Predictions of a model fitted to DFT for possibly hypothetical materials:

- I4/mmm WSi2(110) on R-3m RbErS2(10-14): ML-r²SCAN+rVV10 (remark: this method failed a lab check) work of separation per unit area 0.96 J m⁻²
- tetragonal Ta2Ni(211)/orthorhombic iron diphosphide (010) junction: ML-r²SCAN+rVV10 (remark: this method failed a lab check) work of separation per unit area 3.98 J m⁻²
- tetragonal niobium dioxide (100)/cubic lanthanum monoselenide (100) junction, coincidence cell 2: ML-r²SCAN+rVV10 (remark: this method failed a lab check) work of separation per unit area 1.38 J m⁻²
- cubic cobalt monosilicide (110)/wurtzite-derived Zn2PN3(100) junction: ML-r²SCAN+rVV10 (remark: this method failed a lab check) work of separation per unit area 1.67 J m⁻²
- tetragonal cobalt distannide (101)/orthorhombic barium indate (100) junction: ML-r²SCAN+rVV10 (remark: this method failed a lab check) work of separation per unit area 1.85 J m⁻²
- tetragonal Ti5Se4(110)/hexagonal ruthenium(0001) junction: ML-r²SCAN+rVV10 (remark: this method failed a lab check) work of separation per unit area 2.40 J m⁻²
- Pnma PrScO3(101) on R-3c Ga2O3(0001): ML-r²SCAN+rVV10 (remark: this method failed a lab check) work of separation per unit area 2.38 J m⁻²
- rhombohedral scandium chloride (0001)/cubic aluminum phosphide (110) junction: ML-r²SCAN+rVV10 (remark: this method failed a lab check) work of separation per unit area 0.17 J m⁻²
- triclinic CaGe2O5(100)/cubic lead selenide (111) junction, coincidence cell 2: ML-r²SCAN+rVV10 (remark: this method failed a lab check) work of separation per unit area 0.40 J m⁻²
- Chevrel-phase Mo3Te4(10-11)/cubic indium phosphide (110) junction: ML-r²SCAN+rVV10 (remark: this method failed a lab check) work of separation per unit area 0.54 J m⁻²
- hexagonal cobalt(0001)/monoclinic yttrium tantalate (010) junction: ML-r²SCAN+rVV10 (remark: this method failed a lab check) work of separation per unit area 0.92 J m⁻²
- Ia-3 Gd2O3(110) on Fm-3m Pt(111): ML-r²SCAN+rVV10 (remark: this method failed a lab check) work of separation per unit area 1.76 J m⁻²